These calculated values have been blurred a little, so none is exact

Calculations on Y substituting for Hf next to Y substituting for Hf in ferroelectric orthorhombic HfO2 with approximate DFT-HSE06 (remark: the host may rearrange around Y_Hf–Y_Hf(+2); the host may rearrange around Y_Hf(+1)) yield a binding energy (positive if they attract) (Y_Hf(+1) + Y_Hf(+1) → Y_Hf–Y_Hf(+2)) of 0.32 eV.
With approximate DFT-r2SCAN, we obtain for diffusion of N-site F via N vacancies in GaN (gallium nitride) (q=+3) (remark: The guest and the vacancy have formal charges of one sign, so they may repel, and be kept together only by the definition) a migration barrier (within the (0 0 1) plane) of 3.73 eV.